None of the values below was calculated or measured; each is a machine-learned estimate of what the named method would yield. Some random noise has been added.

System: the Nb interstitial trapped by the BiV complex in Ge; functional: surrogate HSE06; attachment energy (one extra neutral interstitial joining a neutral cluster, positive if bound): about 2.7 eV.
Note on the W_i defect trapped by the dopant-decorated vacancy Se2V in germanium: interstitial detachment energy (cost of moving the added interstitial far from the cluster, all species neutral) with surrogate HSE06 is about 2.5 eV.
Note on Pd at an interstitial site trapped by the In3V complex in germanium: trapping energy (energy released when the neutral cluster binds one more neutral interstitial) with surrogate HSE06 is 1.65 eV.
Surrogate HSE06 predicts the defect binding energy (pair and separate parts all uncharged, positive means bound) for a single F interstitial and a substitutional In atom side by side in Ge (Fd-3m) to be 0.3 eV.
We report the surrogate HSE06 interstitial trapping energy (energy before capture minus energy after, neutral charge states throughout) for germanium containing interstitial Li attached to a single MgV defect as 1.52 eV.
The surrogate HSE06 prediction for the pair binding energy (neutral charge states, negative if unbound) of the nearest-neighbour configuration of Nb occupying one Si site and an interstitial N atom in SiGe, ordered as zinc blende (the real alloy is random) is about 2.3 eV.
For reference, the surrogate HSE06 binding energy of the added interstitial for a vacancy with four B on neighbouring lattice sites in silicon with interstitial Zr attached (remark: all defects neutral) is 4.5 eV.
With the surrogate HSE06 functional, the defect-pair binding energy for Ru at an interstitial site directly beside Cr at an interstitial site in silicon (remark: all defects neutral) works out to 1.3 eV.
Going by surrogate HSE06, the pair binding strength (energy by which the neutral pair lies below its separate neutral constituents) for Au on the Si sublattice with the Si vacancy as its nearest neighbour in SiGe, ordered as zinc blende (the real alloy is random) should be 1.87 eV.
The short answer is that the surrogate HSE06 pair binding strength (energy by which the neutral pair lies below its separate neutral constituents) for a single Na atom replacing Si adjacent to the Hf_i defect in silicon is 2.81 eV.
Next is the 1NN complex of O substituting for Si with Cu occupying one Si site in Si, where surrogate HSE06 puts the neutral-pair binding energy (positive when the pair is more stable than its separate neutral parts) at 1.7 eV.
Estimated total complex binding energy (summed formation energies of the neutral constituents minus that of the neutral cluster) for a dopant-vacancy complex of composition P2AlV in germanium (surrogate HSE06): 3.01 eV.
